# Approximate values from a learned model for real and hypothetical materials (not simulated directly)

Within ML-r2SCAN+rVV10, Sr₆Te₅Se [C2/m, No. 12] (remark: without LO-TO splitting) is found to have a highest optical phonon frequency at Γ of 154 cm-1.
FeMg₄Se₅ [I-4, No. 82] was studied in ML-r2SCAN+rVV10 (remark: without LO-TO splitting), where its highest optical phonon frequency at Γ equals 299 cm-1.
Ge8F16Au2N8Zn [C2/m] was studied in ML-r2SCAN+rVV10 (remark: without LO-TO splitting), where its highest optical phonon frequency at Γ equals 1060 cm-1.
TiAg₂Sb₂PtS₄ [P6₃22, No. 182] was studied in ML-DFT (r2SCAN) (remark: without LO-TO splitting), where its highest optical phonon frequency at Γ equals 372 cm-1.
Sr3Ga2Ge2 [Immm] was studied in ML-DFT (r2SCAN) (remark: without LO-TO splitting), where its highest optical phonon frequency at Γ equals 256 cm-1.
Within ML-DFT (PBEsol), ordered LaSc₁.₅Al₀.₅N₃ [P1, No. 1] (remark: without LO-TO splitting) is found to have a highest optical phonon frequency at Γ of 697 cm-1.
Ga₂Tl₂CsAsS₅ [C2/c, No. 15] was studied in ML-r2SCAN+rVV10 (remark: without LO-TO splitting), where its highest optical phonon frequency at Γ equals 389 cm-1.
Within ML-DFT (r2SCAN), Cd4Te3Se [I-42m] (remark: without LO-TO splitting) is found to have a highest optical phonon frequency at Γ of 173 cm-1.
La₂P₄O₁₃ [C2/c, No. 15] was studied in ML-DFT (r2SCAN) (remark: without LO-TO splitting), where its highest optical phonon frequency at Γ equals 1274 cm-1.
Within ML-HSEsol, Ba₂F₂O [Ibam, No. 72] (remark: without LO-TO splitting) is found to have a highest optical phonon frequency at Γ of 408 cm-1.
Within ML-DFT (r2SCAN), Pt₂Ni₃Zn₆Mn₉ [P6₃/mmc, No. 194] (remark: without LO-TO splitting) is found to have a highest optical phonon frequency at Γ of 273 cm-1.
Within ML-r2SCAN+U+rVV10, MnI₂ [C2/m, No. 12] (remark: without LO-TO splitting) is found to have a highest optical phonon frequency at Γ of 179 cm-1.
Sr₅B₆O₁₄ [P2₁/c, No. 14] was studied in ML-hybrid DFT (HSE06) (remark: without LO-TO splitting), where its highest optical phonon frequency at Γ equals 1470 cm-1.
MoAlNbO₇ [Pnma, No. 62] was studied in ML-DFT (r2SCAN) (remark: without LO-TO splitting), where its highest optical phonon frequency at Γ equals 1044 cm-1.
CuFeMg₂Ca₂O₆ [C2/c, No. 15] was studied in ML-DFT (r2SCAN) (remark: without LO-TO splitting), where its highest optical phonon frequency at Γ equals 664 cm-1.
BiAl(PS4)2 [P2/m] was studied in ML-DFT (r2SCAN) (remark: without LO-TO splitting), where its highest optical phonon frequency at Γ equals 620 cm-1.
Within ML-DFT (r2SCAN), SrSc₂P₄O₁₄ [P-1, No. 2] (remark: without LO-TO splitting) is found to have a highest optical phonon frequency at Γ of 1227 cm-1.
CsC₆O₂Cl₄ [P2₁/c, No. 14] was studied in ML-r2SCAN+rVV10 (remark: without LO-TO splitting), where its highest optical phonon frequency at Γ equals 1638 cm-1.
HoO₄N [Pcca, No. 54] was studied in ML-r2SCANh (remark: without LO-TO splitting), where its highest optical phonon frequency at Γ equals 1653 cm-1.
In₃ScAs₁₂S₂₄ [R3, No. 146] was studied in ML-r2SCAN+rVV10 (remark: without LO-TO splitting), where its highest optical phonon frequency at Γ equals 377 cm-1.
Within ML-DFT (r2SCAN), GaBe₂PN₄ [Pc, No. 7] (remark: without LO-TO splitting) is found to have a highest optical phonon frequency at Γ of 997 cm-1.
Within ML-r2SCAN+rVV10, Bi₂SiS₅ [P321, No. 150] (remark: without LO-TO splitting) is found to have a highest optical phonon frequency at Γ of 563 cm-1.
Mg7B2As6O25 [P21/c] was studied in ML-DFT (r2SCAN) (remark: without LO-TO splitting), where its highest optical phonon frequency at Γ equals 1136 cm-1.
Ti₈Te [P-62m, No. 189] was studied in ML-DFT (r2SCAN) (remark: without LO-TO splitting), where its highest optical phonon frequency at Γ equals 285 cm-1.